{"formula": "Pt3Sn(111) on TaB(101)", "xc": "ML-r2SCAN+rVV10", "remark": "this method failed a lab check", "W_sep [J m-2]": 3.83}
{"formula": "Sb(0001) on CoSi(110)", "xc": "ML-r2SCAN+rVV10", "remark": "this method failed a lab check", "W_sep [J m-2]": 0.94}
{"formula": "Pt(111) on NiGe(210)", "xc": "ML-r2SCAN+rVV10", "remark": "this method failed a lab check", "W_sep [J m-2]": 3.22}
{"formula": "CuAu(101) on Sr2TiO4(001)", "xc": "ML-r2SCAN+rVV10", "remark": "this method failed a lab check", "W_sep [J m-2]": 0.92}
{"formula": "Sc(0001) on TaN-ended TaN(0001) (ε-TaN structure)", "xc": "ML-r2SCAN+rVV10", "remark": "this method failed a lab check", "W_sep [J m-2]": 5.15}
{"formula": "Re(0001) on SrVO3(110)", "xc": "ML-r2SCAN+rVV10", "remark": "this method failed a lab check", "W_sep [J m-2]": 1.76}
{"formula": "Ag(111) on α-cristobalite-structured SiO2(101)", "xc": "ML-r2SCAN+rVV10", "remark": "this method failed a lab check", "W_sep [J m-2]": 0.30}
{"formula": "Cu(001) on MoSi-terminated Mo3Si(001)", "xc": "ML-r2SCAN+rVV10", "remark": "this method failed a lab check", "W_sep [J m-2]": 3.51}
{"formula": "Ag(001) on OsO2(110)", "xc": "ML-r2SCAN+rVV10", "remark": "this method failed a lab check", "W_sep [J m-2]": 1.53}
{"formula": "Ru(0001) on B-ended AlB2(0001) (aluminium diboride structure)", "xc": "ML-r2SCAN+rVV10", "remark": "this method failed a lab check", "W_sep [J m-2]": 4.66}
{"formula": "CuAu(101) on VC(110) (rock salt structure)", "xc": "ML-r2SCAN+rVV10", "remark": "this method failed a lab check", "W_sep [J m-2]": 3.02}
{"formula": "Cu(001) on C49-structured TiSi2(111)", "xc": "ML-r2SCAN+rVV10", "remark": "this method failed a lab check", "W_sep [J m-2]": 2.85}
{"formula": "Rh(001) on MoC(10−10)", "xc": "ML-r2SCAN+rVV10", "remark": "this method failed a lab check", "W_sep [J m-2]": 5.49}
{"formula": "Pb(001) on α-cristobalite-structured SiO2(001)", "xc": "ML-r2SCAN+rVV10", "remark": "this method failed a lab check", "W_sep [J m-2]": 0.98}
{"formula": "Os(0001) on Al-terminated Ti2AlN(0001)", "xc": "ML-r2SCAN+rVV10", "remark": "this method failed a lab check", "W_sep [J m-2]": 4.78}
{"formula": "Pt(001) on Sr2TiO4(001)", "xc": "ML-r2SCAN+rVV10", "remark": "this method failed a lab check", "W_sep [J m-2]": 1.45}